A fitted model's guesses for possibly hypothetical materials:

Calculations on a KNa<sub>4</sub>CuO<sub>2</sub>S(100) slab [P4/mmm, No. 123] with ML-r²SCAN yield a surface energy σ of 0.46 J/m^2.
Calculations on V<sub>Se</sub>[0] in In<sub>2</sub>SiSe<sub>3</sub> [P-1, No. 2] (Se-rich) with ML-r²SCAN yield an E<sub>f</sub> of 2.04 eV.
With ML-r²SCAN+rVV10, averaged at 300 K, we obtain for Yb(OH)3 [R-3] an average effective mass of holes of 6.4 mₑ.
With ML-DD-RSH-CAM, we obtain for C<sub>N</sub> in ZnGa<sub>3</sub>ON<sub>3</sub> [P1, No. 1] (remark: further charges may be stable) a (0/-) charge transition level above the VBM of 1.27 eV.